A fitted model's guesses for real and hypothetical materials (not calculations)

palladium dioxide (PdO2) [Pnnm, no. 58], (010)-oriented surface, from the bulk band edges by ML-r²SCAN → E_vac − E_VBM 7.81 eV
Ti3Si3Sn2Te18Se2 (010) surface [Pc, no. 7], from the bulk band edges by ML-HSE06 → E_vac − E_VBM 5.12 eV
TcCl2F5 [P-1], (011) surface, from the bulk band edges by ML-HSE06 → E_vac − E_VBM 9.04 eV
Ba6Gd3Br14Cl7 (001) surface [I41/a, no. 88], from the bulk band edges by ML-HSE06 → E_vac − E_VBM 7.42 eV